Estimates, from a fitted model

# ML-estimated Vickers hardness H_V [HV]; ML-estimated bulk modulus B [gigapascals]; ML-estimated enthalpy of formation [eV per atom]; ML-estimated shear modulus [gigapascals]
Ti0.6Cr2.4, 800, 194, -0.01, 91
Eu$_2$Sr$_3$F$_{12}$, 330, 71, -4.18, 33.8
dinickel germanide, 390, 178, -0.31, 49.1
BaPdGa2Al, 430, 63, -0.65, 30.9
Mn$_{15}$Mg$_2$Ge$_{12}$B, 708, 119, -0.19, 72
AlNaGe$_2$O$_6$, 1100, 115, -2.42, 67
DyLu$_3$Si$_3$SnO$_{14}$, 1000, 165, -3.37, 72
LuNiAs, 634, 118, -1.04, 60
Ti$_2$La$_5$S$_{12}$, 320, 70, -2.13, 35.8
ZnC0.97Sn0.03O3, 460, 126, -1.70, 54
Rb4Ag9(GaSe3)4, 130, 30.3, -0.63, 12.2
PtPS, 727, 127, -0.59, 53
LaSi$_2$H$_{11}$, 260, 21.2, -0.13, 14.0
VTiSi$_3$, 1200, 153, -0.56, 123
N$_{0.1}$Nb$_{0.9}$C (Fm-3m, #225), 2800, 311, -0.68, 212
Mn$_{0.4}$Ni$_{1.6}$Ga, 340, 147, -0.37, 52
Al$_{0.64}$Fe$_{0.8987}$Ru$_{0.0473}$Si$_{0.414}$, 900, 179, -0.40, 106
P213 Pd0.96Pt0.02Bi1.02Ag0.03Se0.94S0.015Te0.005, 300, 83, -0.38, 28.0
K$_2$HgSbO$_4$H, 190, 29.5, -1.36, 12.8
CaKAs, 170, 28.7, -0.99, 14.3
V$_2$MgBa$_3$O$_9$, 709, 90, -3.07, 50
BeAsS, 524, 45.0, -0.66, 38.6
Hf$_{0.95}$Zr$_{0.05}$O$_2$, 1100, 195, -3.90, 106
Ti$_2$Ga$_{0.89}$Sn$_{0.11}$C, 490, 152, -0.79, 108
Cs$_3$S$_{14}$Sb$_5$, 90, 17.3, -0.53, 10.7
CRb, 110, 17.0, 0.00, 6.9
MgDySrBaAs$_3$, 350, 47.1, -1.30, 32.8
Ir$_2$Sn$_3$, 662, 142, -0.35, 56
Ta$_2$V$_{2.72}$Si$_{1.28}$, 1300, 200, -0.40, 96
TaNa$_2$Te$_4$O, 140, 19.3, -0.91, 8.7
NiCoCrMn, 170, 138, -0.07, 83
SiMo$_5$O$_2$, 1200, 260, -0.82, 104